| Formula | Space group | Theory | Bulk modulus [GPa] |
|---|---|---|---|
| ScPdZnIn | F-43m | ML-r²SCAN | 108 |
| TiWN2 | Pc | ML-r²SCAN | 354 |
| MgMnZn21Cu11 | Cmcm | ML-r²SCAN | 110 |
| Ca6In3SbP4 | C2/m | ML-r²SCAN | 44.8 |
| KZn2 | P63/mmc | ML-r²SCAN | 27.4 |
| Pd2Si | Pnnm | ML-r²SCAN | 176 |
| Pd8Ru3Si13 | F-43m | ML-r²SCAN | 179 |
| RbLaTiTaO6 | F-43m | ML-r²SCAN | 192 |